Surrogate-model predictions

Crystal  Space group  System  Functional  Remark  Result
SiC  P63mc  La migration by the vacancy mechanism, 4H, on Si's site, paired with a vacancy of Si, charge 0  estimated HSE06  -  migration barrier 5.08 eV
HfO2  P21/c  Pd migration by the interstitial mechanism, monoclinic, charge +3  ML-estimated r²SCAN  -  migration barrier 3.5 eV
zinc-blende Si₀.₅Ge₀.₅  -  Ag–K complex (Ag_Ge–Kᵢ), ordered alloy structure  estimated HSE06  -  binding energy (positive if they attract) (Ag_Ge(-1) + K_i(+1) → Ag_Ge–K_i(0)) 0.73 eV
beta-trisilicon tetranitride  -  Te–Zn complex (Te_N–Zn_Si)  surrogate HSE06  shallow levels aren't counted  transition level above valence band (+2/+1) 0.67 eV
ordered Hf₀.₅Zr₀.₅O₂  Pc  vacancy–K complex (v_O–Kᵢ), ordered alloy structure  ML-estimated HSE06  shallow levels aren't counted  transition level above valence band (0/-1) 4.84 eV
rutile SnO2  P42/mnm  Hf on Sn's site next to N on O's site  estimated HSE06  -  binding energy (positive if they attract) (Hf_Sn(0) + N_O(0) → Hf_Sn–N_O(0)) -0.2 eV
tetragonal strontium titanium trioxide  I4/mcm  Sb–Cu complex (Sb_Sr–Cuᵢ)  ML-estimated HSE06  shallow levels aren't counted  transition level above valence band (+4/+2) 1.81 eV
C (carbon)  Fd3̄m  B–Se complex (B_C–Se_C)  surrogate HSE06  shallow levels aren't counted  transition level below conduction band (+1/0) 1.49 eV
AlN (aluminium nitride)  -  Cd–S complex (Cd_Al–S_N)  ML-predicted HSE06  -  binding energy (positive if they attract) (between neutral defects) 5.15 eV
Si (elemental silicon)  -  C–Li complex (Cᵢ–Liᵢ)  estimated HSE06  -  binding energy (positive if they attract) (between neutral defects) 1.34 eV
bixbyite scandium sesquioxide  -  v_Sc-mediated Ba_Sc diffusion, q=-4  surrogate r²SCAN  -  migration barrier 2.77 eV
2H-WSe2  P63/mmc  As on W's site next to Mg on W's site  ML-predicted HSE06  -  binding energy (positive if they attract) (between neutral defects) 0.67 eV
bixbyite diindium trioxide  Ia3̄  Te–O complex (Te_O–Oᵢ)  ML-HSE06  -  binding energy (positive if they attract) (Te_O(+4) + O_i(+1) → Te_O–O_i(+5)) 1.51 eV
2H-moly disulfide  -  Al–C complex (Al_Mo–Cᵢ)  ML-predicted HSE06  -  binding energy (positive if they attract) (Fermi level at mid-gap) 2.87 eV
fluorite-type calcium difluoride  -  Reᵢ migration, q=+3  surrogate HSE06  -  migration barrier 2.48 eV
baddeleyite (zirconium(IV) oxide)  -  Ag–Hf complex (Ag_Zr–Hf_Zr)  estimated HSE06  shallow levels aren't counted  transition level above valence band (-2/-3) 1.91 eV
zinc-blende AlAs  F-43m  C on As's site next to F on As's site  ML-estimated HSE06  -  binding energy (positive if they attract) (C_As(-1) + F_As(0) → C_As–F_As(-1)) 0.16 eV
cubic Y2O3  Ia-3  Mg on Y's site next to S on O's site  ML-predicted HSE06  -  binding energy (positive if they attract) (Mg_Y(+1) + S_O(+4) → Mg_Y–S_O(+5)) 2.1 eV
ordered zinc-blende In₀.₅Ga₀.₅As  -  Hfᵢ migration, q=+2  surrogate r²SCAN  -  migration barrier 1.15 eV
Ge (germanium)  -  P–Cr complex (P_Ge–Crᵢ)  ML-HSE06  shallow levels aren't counted  transition level below conduction band (+2/+1) 0.49 eV
alpha-aluminum(III) oxide  -  Cd–Li complex (Cd_Al–Li_Al)  surrogate HSE06  -  binding energy (positive if they attract) (Cd_Al(-1) + Li_Al(-1) → Cd_Al–Li_Al(-2)) 0.01 eV
wurtzite ZnO  -  B on Zn's site next to interstitial Zn  ML-estimated HSE06  -  binding energy (positive if they attract) (between neutral defects) 0.89 eV
GaAs (gallium monoarsenide)  -  Sn–Cu complex (Sn_Ga–Cuᵢ)  estimated HSE06  -  binding energy (positive if they attract) (Sn_Ga(+1) + Cu_i(-1) → Sn_Ga–Cu_i(0)) 0.5 eV
Si₂N₂O (disilicon dinitride oxide)  Cmc2₁  Nb–Fe complex (Nb_Si–Feᵢ)  estimated HSE06  shallow levels aren't counted  transition level above valence band (+3/+2) 0.03 eV